Rough figures, taken from calculations and perturbed at random.

Within the approximate DFT (r2SCAN) approximation, the binding energy (positive if they attract) (C_Si(0) + v_Si(0) → C_Si–v_Si(0)) for C on Si's site next to a vacancy of Si in 3C-SiC (F-43m) (remark: C_Si–v_Si can rearrange into a lower defect; v_Si can rearrange into a lower defect) takes the value about 0.3 eV.
Going by approximate r²SCAN+rVV10 with HSE06 band edges, the electron barrier from the lower sheet into the upper for the GeH/BiTeBr vdW heterojunction (remark: unreliable, as it has next to no gap) should be about 2.43 eV.
The entry for the Si₀.₅Ge₀.₅/Si(111) heterojunction with C on an interfacial Ge or Si site (1.95 x 10^14 cm^-2) (remark: the alloy is an ordered stand-in) records the approximate DFT (r2SCAN) segregation energy (from the interior of Si0.5Ge0.5) as about -0.17 eV.
The predicted binding energy (positive if they attract) (S_O(+2) + Zr_Si(0) → S_O–Zr_Si(+2)) for the Zr_Si–S_O pair in alpha-quartz SiO₂ (remark: the host may rearrange around S_O–Zr_Si(+2); S_O(+2) may not be converged; the host may rearrange around S_O(+2)), using approximate DFT (r2SCAN), is 2.5 eV.
For sulfur in hexagonal close-packed cobalt at 700 K, approximate DFT (r2SCAN) gives the segregation energy at the deepest site as -0.70 eV.
Using approximate hybrid DFT (HSE06), we find that the metastable transition level above valence band (+8/+7) for the Mo_In–C_O pair in c-In₂O₃ (remark: the host may rearrange around C_O–Mo_In(+8); C_O–Mo_In(+8) may not be converged; a level of C_O–Mo_In may be missing) is about 0.62 eV.
Evaluating the partition energy (inside In0.5Ga0.5P less inside GaAs) for C_As or C_P at the In₀.₅Ga₀.₅P/GaAs(001) interface (1.56 x 10^14 cm^-2) with approximate DFT (r2SCAN) gives about 0.16 eV.
Based on approximate DFT (r2SCAN), the segregation energy (from the interior of Si) for the Si₀.₅Ge₀.₅/Si(111) heterojunction with As on an interfacial Ge or Si site (0.65 x 10^14 cm^-2) (remark: the alloy is an ordered stand-in) is estimated at 0.1 eV.
